Estimates from a network trained on simulations for materials that may not exist

YPdSb(0001) surface (P6₃/mmc) by ML-DFT-r2SCAN -> surface energy per unit area 1.19 J m⁻²
ReMo (Fd3̄m) by ML-PBEsol+SOC -> bulk resistivity at room temperature 14.0 micro-ohm cm
junction between β-AlGaO₃ and β-Ga₂O₃ on β-AlIn₀.₂₅Ga₀.₇₅O₃(2̄01) by an ML model of a dielectric-dependent hybrid+SOC (remark: this method failed a lab check) -> band offset CBM(β-Ga₂O₃) − CBM(β-AlGaO₃) -0.84 eV
Pnma Sr2Si(010) on Fddd TiGe2(010) by ML-r2SCAN+rVV10 (remark: this method failed a lab check) -> interface separation energy 1.72 J m⁻²